compound	space group	theory	result
Cs2 Hf4 O3	P2_1, no. 4	ML-r2SCAN+rVV10	cohesive energy 5.85 eV/atom
Ca1 In1 K1 O6 W1	P422, no. 89	ML-r2SCAN+U	elastic constant (C33) 234 GPa
Rb2LaAg(BO3)2	P21/c	ML-DFT (r2SCAN)	volume 15.9 Å³ per atom
Co2 Ni7 Pt2 Zr5	Pmmm, no. 47	ML-DFT (r2SCAN)	interband ε2 (0.75 eV) 43.9